| compound | symmetry | theory | rate of change of the band gap with pressure [meV/GPa] |
|---|---|---|---|
| MoS4 (molybdenum tetrasulfide) | No. 1 | ML-r2SCAN+rVV10 | -118 |